Values estimated by a neural network for materials that may not exist (not calculations):

KLi$_8$Sc$_7$Zn$_7$F$_{44}$ in Pm by ML-r²SCAN => conduction-band effective mass 5.6 mₑ
ordered KCd$_{0.5}$Zn$_{0.5}$F$_3$ in Fm$\bar{3}$m by ML-r²SCAN => conduction-band effective mass 0.47 mₑ
Cs$_2$CdSnTe$_4$ in I$\bar{4}$2m by ML-r²SCAN+rVV10 => conduction-band effective mass 0.39 mₑ
HfZrPt2Sn2 in Pm by ML-r²SCAN => conduction-band effective mass 0.87 mₑ
TlBiP$_2$Se$_6$ in P2$_1$ by ML-r²SCAN => conduction-band effective mass 1.00 mₑ
C$_7$H$_8$RbLuO$_3$ in P4$_2$/mnm by ML-r²SCAN+rVV10 => conduction-band effective mass 2.71 mₑ
RbK2PdF5 in P4/mbm by ML-r²SCAN => conduction-band effective mass 34 mₑ
Mg$_5$GeBr$_{12}$ in C2/m by ML-r²SCAN+rVV10 => conduction-band effective mass 0.95 mₑ
SrBeUN$_3$ in P2$_1$/m by ML-r²SCAN => conduction-band effective mass 1.32 mₑ
Al2Br6I2Ti in C2/m by ML-r²SCAN+U+rVV10 => conduction-band effective mass 19.3 mₑ
C15H18AtNO in P-1 by ML-r²SCAN+rVV10 => conduction-band effective mass 5.5 mₑ
Li$_2$PuPaSe$_2$S$_6$ in R3c by ML-r²SCAN => conduction-band effective mass 17.8 mₑ
Bi$_2$SeS$_2$ in Pnma, carriers: electrons by ML-HSE06 with spin-orbit coupling where it matters, over all directions => conduction-band effective mass 0.39 mₑ
Ag6Ge3Te3S2O4 in Cmm2 by ML-r²SCAN+rVV10 => conduction-band effective mass 0.207 mₑ
PbZn(BO$_3$)$_2$ in R$\bar{3}$ by ML-r²SCAN+U => conduction-band effective mass 0.61 mₑ
Zr$_4$Si$_9$H$_8$N$_6$O$_8$ in P$\bar{1}$ by ML-r²SCAN+rVV10 => conduction-band effective mass 2.68 mₑ